# Estimates from a network trained on simulations for real and hypothetical materials (not first-principles results)

Crystal  Space group  Case  Method  Remark  Result
GdAlF6  Fm-3m  F on Gd's site, in the growth that favours it most  ML-r2SCAN with HSE06 band edges  further charges may be stable  E_form (E_F at midgap) 2.02 eV
Ge2TeO6  P-31m  Er on Te's site, in the growth that favours it most  ML-r2SCAN with HSE06 band edges  further charges may be stable  E_form (E_F at midgap) 0.20 eV
Tl2Al2ZrCa6Se12  P2_1, #4  substitutional As impurity at the Se site  an ML model of the study of a defect (r2SCAN, against HSE06's band edges)  further charges may be stable  E_f(defect) at E_F = (E_V + E_C)/2 for the most favorable chemical potentials 0.88 eV
ScBTe3  Pnma, #62  substitutional Si impurity at the B site, in the growth that favours it most  ML-r2SCAN+rVV10 with HSE06 band edges  further charges may be stable  E_form (E_F at midgap) 1.48 eV
polonium(IV) oxide  Fm-3m, #225  interstitial Li atom, in the growth that favours it most  ML-r2SCAN with HSE06 band edges  further charges may be stable  E_form (E_F at midgap) 0.87 eV
In6Se7  P2_1/m, #11  substitutional As impurity at the Se site, in the growth that favours it most  ML-r2SCAN+rVV10 with HSE06 band edges  further charges may be stable  E_form (E_F at midgap) 0.40 eV
lutetium orthoniobate  P2/c, #13  substitutional Zr impurity at the Lu site, in the growth that favours it most  ML-r2SCAN with HSE06 band edges  further charges may be stable  E_form (E_F at midgap) -1.26 eV
ZnBaAsF  P4/nmm, #129  Ba-site vacancy, in the growth that favours it most  ML-r2SCAN with HSE06 band edges  further charges may be stable  E_form (E_F at midgap) 1.66 eV
Zn2MoO4(TeO3)  P21  interstitial H, in the growth that favours it most  ML-r2SCAN with HSE06 band edges  further charges may be stable  E_form (E_F at midgap) 0.33 eV
BeMgS2  Pna2_1, #33  S on the Mg site, in the growth that favours it most  ML-r2SCAN with HSE06 band edges  further charges may be stable  E_form (E_F at midgap) 1.83 eV
Ag2Mg4ScAlS8  Cmmm  interstitial S, in the growth that favours it most  ML-r2SCAN with HSE06 band edges  further charges may be stable  E_form (E_F at midgap) 1.85 eV
ZnLaSbO  P4/nmm, #129  interstitial H atom  an ML model of the study of a defect (r2SCAN, against HSE06's band edges)  further charges may be stable  E_f(defect) at E_F = (E_V + E_C)/2 for the most favorable chemical potentials 1.52 eV
Mg5Zn2O7  C2/m  interstitial Ga  an ML model of the study of a defect (r2SCAN, against HSE06's band edges)  further charges may be stable  E_f(defect) at E_F = (E_V + E_C)/2 for the most favorable chemical potentials 5.71 eV
TmRbO2  R-3m, #166  O-site vacancy, in the growth that favours it most  ML-r2SCAN+rVV10 with HSE06 band edges  further charges may be stable  E_form (E_F at midgap) 1.40 eV
HfS2  R3m  S vacancy, in the growth that favours it most  ML-r2SCAN+rVV10 with HSE06 band edges  further charges may be stable  E_form (E_F at midgap) 1.14 eV
aluminium tantalate  C2/m, #12  substitutional Rh impurity at the Ta site, in the growth that favours it most  ML-r2SCAN with HSE06 band edges  further charges may be stable  E_form (E_F at midgap) 1.98 eV
Al2ZnGeN4  I-42m, #121  interstitial H atom  an ML model of the study of a defect (r2SCAN, against HSE06's band edges)  further charges may be stable  E_f(defect) at E_F = (E_V + E_C)/2 for the most favorable chemical potentials 1.69 eV
As2Se3  C2/m  I on Se's site, in the growth that favours it most  ML-r2SCAN+rVV10 with HSE06 band edges  further charges may be stable  E_form (E_F at midgap) 1.39 eV
PbLiB5O9  P2_1/c, #14  B-site vacancy, in the growth that favours it most  ML-r2SCAN with HSE06 band edges  further charges may be stable  E_form (E_F at midgap) 2.81 eV
Cs4AsPPdS8  P-1, #2  substitutional Sr impurity at the Cs site, in the growth that favours it most  ML-r2SCAN+rVV10 with HSE06 band edges  further charges may be stable  E_form (E_F at midgap) 1.11 eV
Ag3Al4Li3B2S12  C222_1, #20  Ag on the Li site, in the growth that favours it most  ML-r2SCAN with HSE06 band edges  further charges may be stable  E_form (E_F at midgap) -0.04 eV
AlZnPSe  R3m, #160  substitutional Pd impurity at the Al site  an ML model of the study of a defect (r2SCAN, against HSE06's band edges)  further charges may be stable  E_f(defect) at E_F = (E_V + E_C)/2 for the most favorable chemical potentials 2.74 eV
Cd3Sc4N6  P63/mmc  W on N's site  an ML model of the study of a defect (r2SCAN, against HSE06's band edges)  further charges may be stable  E_f(defect) at E_F = (E_V + E_C)/2 for the most favorable chemical potentials 6.29 eV
Sr4SbAsO  I4mm  interstitial Li, in the growth that favours it most  ML-r2SCAN+rVV10 with HSE06 band edges  further charges may be stable  E_form (E_F at midgap) 0.18 eV
Mg3Be9CdHg3Se16  P-43m  interstitial Be, in the growth that favours it most  ML-r2SCAN with HSE06 band edges  further charges may be stable  E_form (E_F at midgap) 2.27 eV
TaZnO3F  P-1, #2  interstitial Au atom, in the growth that favours it most  ML-r2SCAN with HSE06 band edges  further charges may be stable  E_form (E_F at midgap) 3.04 eV
lanthanum stannate  Fd-3m, #227  substitutional K impurity at the Sn site  an ML model of the study of a defect (r2SCAN, against HSE06's band edges, with one trapped carrier's self-interaction removed)  further charges may be stable  E_f(defect) at E_F = (E_V + E_C)/2 for the most favorable chemical potentials 3.92 eV
Y4Ge3O12  P-1  Ga on Ge's site  an ML model of the study of a defect (r2SCAN, against HSE06's band edges)  further charges may be stable  E_f(defect) at E_F = (E_V + E_C)/2 for the most favorable chemical potentials 0.17 eV
BaMn4O9  C2/c  O vacancy, in the growth that favours it most  ML-r2SCAN with HSE06 band edges  further charges may be stable  E_form (E_F at midgap) 0.72 eV
SrZn6F8  Fm-3m, #225  substitutional Nd impurity at the Sr site  an ML model of the study of a defect (r2SCAN, against HSE06's band edges, with one trapped carrier's self-interaction removed)  further charges may be stable  E_f(defect) at E_F = (E_V + E_C)/2 for the most favorable chemical potentials -0.08 eV
CrAsS  Pmn2_1, #31  substitutional F impurity at the S site, in the growth that favours it most  ML-r2SCAN with HSE06 band edges  further charges may be stable  E_form (E_F at midgap) 1.63 eV
tungsten(IV) selenide  P6_3/mmc, #194  substitutional As impurity at the Se site  an ML model of the study of a defect (r2SCAN+rVV10, against HSE06's band edges)  further charges may be stable  E_f(defect) at E_F = (E_V + E_C)/2 for the most favorable chemical potentials 0.30 eV